Q: What does ML-r2SCAN give for an Au3Lu gate electrode on amorphous HfO2 (remark: a learned potential made the glass)?
A: The unrelaxed work of separation is 2.14 J m⁻².

Task: estimate the ML-r2SCAN+U result for orthorhombic AsCuMnO4 (Cmcm).
Answer: shear elastic modulus 42.3 GPa